Predictions of a model fitted to DFT for known or invented materials

formula & symmetry & method & result \\
\hline
Bi2Pd6Te & Immm & ML-r2SCAN & cohesive energy with SOC 3.54 eV per atom \\
C2H8Br2N2Zn & Ima2 & ML-r2SCAN+rVV10 and r2SCAN & highest LO frequency of the IR-active modes 3501 cm^-1 \\
Ga8Mg3Sc3 & Immm & ML-r2SCAN & mean imaginary dielectric constant ε₂ due to interband transitions at wavelengths of 800 to 2500 nm 44.5 \\
CGe2Nb2Sc2 & I4/mmm & ML-r2SCAN & T_vis of a 10 nm film 25.7 % \\
AlCr4LiSe8 & F-43m & ML-r2SCAN and HSE06 & largest longitudinal piezoelectric modulus d 1.1 pC/N \\
GaS9Sc3Tl2 & C2/m & ML-r2SCAN & hole effective mass including the polaron correction 1.48 m₀ \\
MgORuSe2Sn & P42/mnm & ML-r2SCAN+rVV10 & volume per atom 18.1 Å^3/atom \\
FrMnO2Rb & Immm & ML-r2SCAN & vibrational Helmholtz free energy at 50 K 34.1 meV per atom \\